## Ba3ThTe7 in Imm2, temperature: 300
ML-r2SCAN+rVV10 results
lattice contribution to the thermal conductivity at 300 K (directional average, single isotope per element, r2SCAN + BTE): 0.78 W/m·K

## Sc3Zr2In4(131) slab in C2/m
ML-r²SCAN results
workfunction: 3.98 eV